Estimated by a model fitted to DFT

Compound  Space group  System  Functional  Remark  Result
α-Al2O3  -  substitutional Hf on the Al site adjacent to substitutional Sn on the Al site  ML-predicted hybrid DFT (HSE06)  shallow levels aren't counted  (−1/0) CTL below the CBM 1.03 eV
fluorite-type CaF2  -  Ga_i migration, charge state +3  estimated hybrid DFT (HSE06)  -  migration barrier 1.86 eV
wurtzite GaN  P63mc  Ca on Ga's site next to Sb on Ga's site  ML-hybrid DFT (HSE06)  -  binding energy (isolated defects minus complex) for n-type limit, EF = Ec 0.93 eV
monoclinic ZrO2  P21/c  P on Zr's site next to interstitial Fe  estimated hybrid DFT (HSE06)  -  binding energy (isolated defects minus complex) for P_Zr^-1 + Fe_i^0 → (P_Zr–Fe_i)^-1 1.36 eV
zircon-type HfSiO4  -  Ni_i migration, charge state +1  ML-hybrid DFT (HSE06)  -  migration barrier 0.46 eV
ZrHfO4  Pc  substitutional La on the Hf site adjacent to substitutional Sb on the Hf site, an ordered alloy  surrogate hybrid DFT (HSE06)  -  binding energy (isolated defects minus complex) for neutral defects 3.78 eV
ZnO  -  Au_i migration, charge state -1  ML-predicted DFT (r2SCAN)  -  migration barrier 0.92 eV
β-SiC  -  substitutional Ag on the C site adjacent to substitutional Cl on the Si site  ML-estimated hybrid DFT (HSE06)  -  binding energy (isolated defects minus complex) for Ag_C^0 + Cl_Si^+2 → (Ag_C–Cl_Si)^+2 3.31 eV
Si  -  lattice vacancy adjacent to the vanadium interstitial  ML-hybrid DFT (HSE06)  -  binding energy (isolated defects minus complex) for Va_Si^0 + vanadium_i^+1 → (Va_Si–vanadium_i)^+1 2.42 eV
monoclinic HfO2  P21/c  substitutional Se on the O site adjacent to the Fe interstitial  estimated hybrid DFT (HSE06)  -  binding energy (isolated defects minus complex) for Se_O^0 + Fe_i^-2 → (Se_O–Fe_i)^-2 0.77 eV
InGaZnO4  P2/m  Sr migration by the interstitial mechanism, ordered crystalline, charge +2  ML-estimated DFT (r2SCAN)  -  migration barrier 1.29 eV
cubic Y2O3  Ia-3  K on Y's site next to W on Y's site  surrogate hybrid DFT (HSE06)  -  binding energy (isolated defects minus complex) for K_Y^-1 + W_Y^+3 → (K_Y–W_Y)^+2 1.32 eV